# Estimates from a network trained on simulations for known or invented materials

When the (120) surface of BiMoO4Cl in Pca21 is calculated with ML-DFT (r2SCAN), the surface energy is 0.3 J/m².

When a (10-10) slab of Zr5Si3Sc in P63/mcm is calculated with ML-DFT (r2SCAN), the surface energy is 1.9 J/m².